Neural-network predictions.

ML-r²SCAN+rVV10 with HSE06 band edges gives CaF2 (110) covered by KZnF3 (110) a valence offset (film less substrate) of 1.19 eV.
ML-r²SCAN+rVV10 predicts that Ba14Al3PPd3Au3 [P63mc] has a bulk modulus of 23.7 GPa.
ML-r²SCAN predicts that crystalline W3NiN4 on top of amorphous ZrO2 (remark: a learned potential made the glass; this method failed a lab check) has an effective work function of 4.13 eV.
ML-r²SCAN+rVV10 gives cubic AuAgSb [P2_13] a plasma frequency of 4.40 eV.
ML-r²SCAN+rVV10 predicts that monoclinic Fr6TaGa2SbO11 [Pc] has a bulk modulus of 48.6 GPa.
ML-r²SCAN+rVV10 gives a-SnO2-ZnO-In2O3-MgO (molar ratio 44.7:24.6:11.7:19) (remark: a learned potential made the glass) a formation energy of -1.89 eV/atom.
ML-r²SCAN+rVV10 with HSE06 band edges predicts that Si (110) covered by BaF2 (111) has a valence offset (film less substrate) of -5.74 eV.
ML-r²SCAN gives hexagonal Ni3Mg2O(0001) [P6/mmm] an adsorption energy of H by r2SCAN of -0.97 eV.
ML-r²SCAN predicts that hexagonal LiY3GeS7 [P6_3] (temperature: 300) has a mean lattice thermal conductivity with one isotope of each element at 300 K by the Boltzmann equation in r2SCAN of 1.96 W/(m K).
ML-r²SCAN predicts that trigonal SrMgRu2O8(0001) [P-3m1] has a surface energy of 0.48 J/m2.
ML-r²SCAN+rVV10 predicts that a-SiO2-TiO2 (46 mol% TiO2, balance SiO2) (remark: a learned potential made the glass) has a density of 2.80 g/cm³.
ML-r²SCAN predicts that tetragonal LuOBr(001) [P4/nmm] (from the bulk band edges) has an ionization energy of 7.40 eV.
ML-HSE predicts that a Gd-on-Ag antisite in orthorhombic GdYAg2Se4 [Cmm2] (remark: further charges may be stable) has a transition level above valence band (0/-1) of 1.91 eV.
ML-r²SCAN gives a FeSn contact to 3C-SiC (001) an interface energy of 2.30 J/m².
ML-r²SCAN+rVV10 with HSE06 band edges gives Sc2S3 (001) covered by Ag (110) (remark: this method failed a lab check) an electron barrier of 0.25 eV.
ML-r²SCAN+D3 predicts that a-Te36Ge33Se24Y7 (remark: a learned potential made the glass) has an estimated gap without tail states of 1.20 eV.
ML-r²SCAN+U gives Sr4NiO5 [Pmmn] a shear modulus of 55 GPa.
ML-r²SCAN+U predicts that triclinic GeScO(PO4) [P-1] (remark: without LO-TO splitting) has a top optical phonon of 1116 cm-1.
ML-r²SCAN gives a neutral O vacancy defect in triclinic Ca2GePbS2O12 [P-1] (O-rich conditions) a defect formation energy of 1.94 eV.
ML-r²SCAN+rVV10 predicts that a-Se61As16S15Si8 (remark: a learned potential made the glass) has a density of 3.76 g/cm³.
ML-r²SCAN+rVV10 gives KPuSbS3 [P212121] a mean lattice thermal conductivity with one isotope of each element at 300 K by the Boltzmann equation in r2SCAN of 0.92 W/(m K).
ML-r²SCAN with hybrid band edges gives amorphous B0.6Ta0.4O1.9 in contact with single-layer MoS2 (remark: a learned potential made the glass; this method failed a lab check) an electron barrier of 1.49 eV.
ML-r²SCAN predicts that a dilute Ge solute in Pt [Fm-3m] has a heat of solution from its element of -0.72 eV.
ML-r²SCAN predicts that a-Fe47B40La13 (remark: a learned potential made the glass) has a density of 6.48 g/cm³.